Machine-learning estimates, not calculations

Q: What does estimated r2SCAN+rVV10 give for the tetragonal YB4(001)/cubic Sc4C3(100) interface (remark: this method failed a lab check: work of separation)?
A: The work of separation W_sep is 4.25 J/m^2.

Task: estimate the estimated r2SCAN+rVV10 result for the hexagonal TaB2(10-11)/cubic GaSb(111)B interface (remark: this method failed a lab check: work of separation).
Answer: work of separation W_sep 1.27 J/m^2

Task: estimate the estimated r2SCAN+rVV10 result for the cubic LaCd(100)/rhombohedral Sb(0001) interface.
Answer: work of separation W_sep 1.64 J/m^2

Task: estimate the estimated r2SCAN+rVV10 result for the cubic CoSi2(110)/cubic Bi4Si3O12(110) interface (remark: this method failed a lab check: work of separation).
Answer: work of separation W_sep 1.2 J/m^2

Task: estimate the estimated r2SCAN+rVV10 result for the monoclinic Ni3Sn4(100)/cubic GaP(110) interface (remark: this method failed a lab check: work of separation).
Answer: work of separation W_sep 2.06 J/m^2

Task: estimate the estimated r2SCAN+rVV10 result for the cubic TmAu(110)/sillenite-type Bi12GeO20(100) interface (remark: this method failed a lab check: work of separation).
Answer: work of separation W_sep 2.36 J/m^2

Q: What does estimated r2SCAN+rVV10 give for P4/nmm InBi(102) on I-4 Ti3Ge(101)?
A: The work of separation W_sep is 2.12 J/m^2.

Task: estimate the estimated r2SCAN+rVV10 result for the cubic SrMg(111)/hexagonal Sc2O2S(0001) interface (remark: this method failed a lab check: work of separation).
Answer: work of separation W_sep 0.91 J/m^2

Q: What does estimated r2SCAN+rVV10 give for the B1 ThSe(100)/orthorhombic OsP2(101) interface (remark: this method failed a lab check: work of separation)?
A: The work of separation W_sep is 2.94 J/m^2.

Task: estimate the estimated r2SCAN+rVV10 result for the trigonal TiTe2(0001)/orthorhombic Ta5B6(010) interface.
Answer: work of separation W_sep 1.05 J/m^2

Q: What does estimated r2SCAN+rVV10 give for the orthorhombic NiGe(101)/H-phase Ti2AlN(0001) interface?
A: The work of separation W_sep is 4.59 J/m^2.

Q: What does estimated r2SCAN+rVV10 give for Fm-3m PtSn2(111) on Pm-3m Fe4N(110)?
A: The work of separation W_sep is 2.3 J/m^2.

Task: estimate the estimated r2SCAN+rVV10 result for the TaN(11-20) [P-62m]/hexagonal MoSe2(0001) interface (remark: this method failed a lab check: work of separation).
Answer: work of separation W_sep 0.37 J/m^2

Task: estimate the estimated r2SCAN+rVV10 result for the tetragonal Ta2Si(211)/cubic LaPd3(111) interface.
Answer: work of separation W_sep 3.02 J/m^2

Task: estimate the estimated r2SCAN+rVV10 result for Fm-3m AcH2(110) on P63/mmc AgAlO2(10-10) (remark: this method failed a lab check: work of separation).
Answer: work of separation W_sep 1.57 J/m^2

Task: estimate the estimated r2SCAN+rVV10 result for the B2 TmTl(100)/face-centered cubic Al(100) interface.
Answer: work of separation W_sep 2.28 J/m^2

Task: estimate the estimated r2SCAN+rVV10 result for the rhombohedral Zr3O(10-11)/orthorhombic perovskite SrNbO3(010) interface.
Answer: work of separation W_sep 2.45 J/m^2

Q: What does estimated r2SCAN+rVV10 give for the tetragonal Ti3Ge(101)/tetragonal NbP(101) interface?
A: The work of separation W_sep is 3.87 J/m^2.

Q: What does estimated r2SCAN+rVV10 give for the CsCl-type YAg(110)/tetragonal CdSnAs2(110) interface (remark: this method failed a lab check: work of separation)?
A: The work of separation W_sep is 1.99 J/m^2.

Task: estimate the estimated r2SCAN+rVV10 result for the trigonal IrGe4(10-11)/cubic AuZn(100) interface.
Answer: work of separation W_sep 2.09 J/m^2

Q: What does estimated r2SCAN+rVV10 give for the face-centered cubic Al(111)/cubic KBr(110) interface (remark: this method failed a lab check: work of separation)?
A: The work of separation W_sep is 0.29 J/m^2.

Q: What does estimated r2SCAN+rVV10 give for V(110) on PtSi(111) (MnP structure) (remark: this method has passed no lab check, and failed one on pairs that react)?
A: The work of separation W_sep is 4.25 J/m^2.

Task: estimate the estimated r2SCAN+rVV10 result for the oP10-CrB4(001)/cubic Na2S(111) interface (remark: this method failed a lab check: work of separation).
Answer: work of separation W_sep 0.66 J/m^2

Q: What does estimated r2SCAN+rVV10 give for Pm-3m TlCl(100) on P63mc GaN(11-20)?
A: The work of separation W_sep is 0.48 J/m^2.